Estimates, from a fitted model

Columns: ML-estimated E_g [eV]; ML-estimated thermal conductivity [W/(cm K)]; ML-estimated coefficient of linear thermal expansion [10⁻⁶/K]
Y2Se3: 2.22 0.0259 10
Cs2SnI5.57Cl0.43: 1.28 0.00375 40
RbTi2F7: 5.89 0.0203 15
K2HgTe2: 1.90 0.0066 28
Tb0.36Lu0.64VO4: 3.58 0.064 4.5
Rb2MoO2F4: 4.12 0.0096 32
GaN0.84Sb0.16: 1.38 0.165 5.1
InAs0.94P0.06: 0.44 0.119 5.1
Y0.08In0.92SbO3: 3.25 0.0197 11
KB3Sb2S10 (I41/a): 2.53 0.0124 21
Rb3BaMnN3: 0.74 0.0129 24
PtErKSe3: 1.42 0.0136 18
Sr2GeO4: 5.08 0.0261 11
CsCa4As3: 1.39 0.0181 20
Nd3Al5S12: 2.98 0.0160 11
LiCeO2: 2.79 0.0310 15
Al0.71Ga0.29As0.56Sb0.44: 1.47 0.093 5.2
AgS0.8O0.2: 1.22 0.00424 19
CsBr0.2Cl0.8: 7.61 0.0073 48
Na3H12IO10: 4.51 0.0121 30
Ca2ZnSb2: 0.71 0.0144 15
Cu0.97Na0.03GeO3: 3.48 0.074 8
(NH4)2ZnBr4 (Cmce): 4.62 0.0103 30
YTlCuTe3S: 0.53 0.0170 15